Machine-learning estimates, not calculations

formula; method; remark; result
cubic SiC₂N₄ (110) covered by marcasite-type NiSb₂ (010); ML-r²SCAN+rVV10; this method failed a lab check: work of separation; separation work 0.66 J/m^2
orthorhombic RuSb₂ (010) covered by orthorhombic Te₂SO₇ (110); ML-r²SCAN+rVV10; -; separation work 0.5 J/m^2
F-43m BeS(111)A on R-3m GaGeTe(0001); ML-r²SCAN+rVV10; -; separation work 0.3 J/m^2
cubic Cu₃TaS₄ (100) covered by perovskite KMgH₃ (100); ML-r²SCAN+rVV10; -; separation work 0.76 J/m^2
P-4m2 InGaAs2(100) [zincblende (110)] on Fm-3m PbS(100); ML-r²SCAN+rVV10; -; separation work 0.4 J/m^2
tetragonal Ba₄As₂O (001) covered by cubic Nb₃Al₂C (100); ML-r²SCAN+rVV10; this method failed a lab check: work of separation; separation work 1.93 J/m^2
cubic Y₂O₃ (110) covered by orthorhombic V₃B₄ (001); ML-r²SCAN+rVV10; this method failed a lab check: work of separation; separation work 1.84 J/m^2
ZnO (112̄0)/Nb (110) interface; ML-r²SCAN+rVV10; this method failed a lab check: a work of adhesion's change between two substrates; ideal work of separation (W_sep) 2.54 J/m^2
I4/mmm ZrAl3(001) on Cmcm ScSi(001); ML-r²SCAN+rVV10; -; separation work 2.06 J/m^2
Fd-3m ZnRh2O4(111) on P-3m1 HfS2(0001); ML-r²SCAN+rVV10; -; separation work 0.96 J/m^2
Cmcm Hf3AlN(010) on Fm-3m Au(110); ML-r²SCAN+rVV10; -; separation work 4.25 J/m^2
Sn-terminated SrSnO₃ (010)/Zn (0001) interface; ML-r²SCAN+rVV10; this method failed a lab check: a work of adhesion's change between two substrates; ideal work of separation (W_sep) 1.23 J/m^2
rhombohedral RbHoS₂ (0001) covered by MAX-phase Ti₂AlN (0001); ML-r²SCAN+rVV10; this method failed a lab check: work of separation; separation work 0.36 J/m^2
fcc Au (100) covered by hexagonal Re (101̄0); ML-r²SCAN+rVV10; -; separation work 3.39 J/m^2
tetragonal NbP (001) covered by tetragonal NbAs (103); ML-r²SCAN+rVV10; -; separation work 3.61 J/m^2
tetragonal Ba₂ZnN₂ (110) covered by cubic GaSb (110); ML-r²SCAN+rVV10; -; separation work 0.98 J/m^2
R-3m RbLuO2(10-14) on R-3m RbTbSe2(10-14); ML-r²SCAN+rVV10; -; separation work 0.65 J/m^2
cubic TiRu (100) covered by tetragonal Ni₃P (110); ML-r²SCAN+rVV10; -; separation work 4.55 J/m^2
orthorhombic ZnGeN₂ (010) covered by monoclinic ZrS₃ (001); ML-r²SCAN+rVV10; -; separation work 0.35 J/m^2
Ti-terminated Ti₅Si₃ (101̄1)/Ni (111) interface; ML-r²SCAN+rVV10; this method has passed no lab check, and failed one on pairs that react; ideal work of separation (W_sep) 4.28 J/m^2
β-KBiS₂ (101̄4) covered by perovskite LaLuO₃ (001); ML-r²SCAN+rVV10; -; separation work 0.65 J/m^2
tetragonal ZnGa₂S₄ (100) covered by rhombohedral RbNdO₂ (101̄4); ML-r²SCAN+rVV10; -; separation work 0.64 J/m^2
RuAl(110) on CaTiO3(001) (orthorhombic perovskite structure); ML-r²SCAN+rVV10; this method failed a lab check: a work of adhesion's change between two substrates; ideal work of separation (W_sep) 1.48 J/m^2
monoclinic MgMoO₄ (110) covered by orthorhombic Nb₂B₃ (010); ML-r²SCAN+rVV10; this method failed a lab check: work of separation; separation work 1.81 J/m^2